Estimates, from a fitted model

For each compound: ML-estimated Debye temperature [K]; ML-estimated total thermal conductivity [W/(cm K)]; ML-estimated formation enthalpy [eV/atom]; ML-estimated volume modulus [gigapascals]; ML-estimated modulus of rigidity [GPa]
SiOs₄P₁₂ | 513, 0.093, -0.54, 190, 109
Ce₀.₄₂Pt₄Sb₄.₇Sn₇.₃ | 226, 0.054, -0.45, 95, 38.4
Sr₆Fe₅CO₁₃ | 376, 0.0247, -2.37, 103, 45.3
BaCuSb | 250, 0.0258, -0.75, 49.1, 31.4
P₂Rb | 189, 0.0115, -0.48, 15.8, 8.0
Sr0.93Ca0.07Fe2As2 | 262, 0.0250, -0.62, 64, 33.3
CeAl₂Mo₂N | 365, 0.056, -0.71, 147, 80
Fe(PS₂)₂ [Pnma, #62] | 287, 0.0322, -0.36, 31.4, 20.2
GeCu | 330, 0.53, 0.00, 102, 45.8
BaKYS₃ | 276, 0.0226, -2.25, 44.1, 26.1
Cu₆Sm₂Ti₄O₁₇ | 469, 0.0199, -2.38, 127, 61
In₈Ir₂S | 201, 0.0239, -0.31, 80, 36.3
SrCo₂Ga₉ | 320, 0.318, -0.32, 80, 46.9
PdBiS | 195, 0.068, -0.40, 85, 29.8
NbSm₂O₂ | 330, 0.099, -2.49, 122, 64
Al₂W₀.₀₅Mo₂.₉₅C [P4₁32, #213] | 334, 0.067, -0.24, 222, 82